Estimates, from a fitted model

The ML-estimated E_g of Tl0.9In0.97Sn0.03Se2 equals 1.54 electron volts.